Estimated by a model fitted to DFT

{"formula": "Ru2Si(010) on a LaRu2(100) substrate", "xc": "ML-r²SCAN+rVV10", "work of separation W_sep [J/m²]": 3.78}
{"formula": "Mo5Ge3(101) on a trigonal GeO2(10-10) substrate", "xc": "ML-r²SCAN+rVV10", "remark": "this method failed a lab check: work of separation", "work of separation W_sep [J/m²]": 3.23}
{"formula": "Ta2C(10-10) on a Cu2CdSiTe4(001) substrate", "xc": "ML-r²SCAN+rVV10", "remark": "this method failed a lab check: work of separation", "work of separation W_sep [J/m²]": 2.86}
{"formula": "AlB2(10-11) on an AuSn(10-10) substrate", "xc": "ML-r²SCAN+rVV10", "work of separation W_sep [J/m²]": 1.34}